These calculated values have been blurred a little, so none is exact

Crystal  Space group  Case  Method  Result
Si3N4  P63/m  He migration by the interstitial mechanism, β-phase, charge 0  approximate r2SCAN  long-range migration barrier (along [0 0 1]) 0.22 eV
Sc2O3  Ia-3  -3 state of Sc-site Ga with an adjacent Sc vacancy, bixbyite  approximate r2SCAN  migration barrier (in all three dimensions) 2.36 eV